Estimates, from a fitted model

Columns: ML-estimated band gap [electron volts]; ML-estimated thermal conductivity [W/(m K)]; ML-estimated volume per atom [Å³]; ML-estimated bulk modulus [GPa]
Si3Fe2 0.57, 11, 12.12, 177
Ba2Y0.05Mn0.95Ag1.86Se2O2 1.24, 1.2, 20.3, 60
K0.5Cs0.5EuP4O12 3.31, 2.8, 14.06, 46.3
Ga0.9In0.1P 2.24, 24, 20.8, 84
La0.9PTm0.1 0.44, 2.1, 26.8, 83
Ba2Dy4Zn2Cr2S13 1.65, 0.80, 21.7, 69
NaHfCu2AgS4 (space group C2/m) 2.05, 0.76, 20.2, 51
TaAgSe3 0.44, 0.9, 21.1, 80
RbTi3Te8In 0.11, 0.49, 31.2, 24.1
SrNaIn5Te2.25O6.75 1.86, 1.8, 19.09, 66
MgBi4Pb2S9 0.99, 0.68, 24.6, 44.0
SrNa(SbS2)3 1.75, 0.72, 25.2, 29.2
Zr0.9Hf0.1Se2 1.07, 4.5, 25.1, 36.1
EuGd2O3.2Se0.8 1.98, 2.5, 17.59, 99
In0.01Ge0.99 0.72, 15, 23.0, 70
Er0.6Y1.4S3 2.37, 1.8, 22.9, 77
Ga3TlCaCl11 4.91, 0.67, 28.4, 15.2
SiAg2Te3 0.88, 0.41, 29.2, 38.6
CsCd0.8Mn0.2Cl3 (space group P63/mmc) 4.28, 0.68, 29.2, 25.4
BaAg2GeTe4 0.93, 0.52, 31.6, 30.1
Cs2Na3Sb3S7 2.31, 0.63, 29.0, 17.8
Gd0.95Tb0.05H3 2.54, 4.4, 10.15, 77
BrH2O5Pr 4.67, 1.4, 12.69, 51
PrV3O9 (space group P21/m) 2.56, 2.3, 13.68, 68